Estimates for ideal, clean interfaces

* P-3m1 Ta2C(10-10) on I4/mmm In(001): ML-r2SCAN+rVV10 work of separation per unit area 3.03 J m⁻²
* tetragonal PrOCl(001) with a hexagonal WS₂(0001) overlayer: ML-r2SCAN+rVV10 work of separation per unit area 0.23 J m⁻²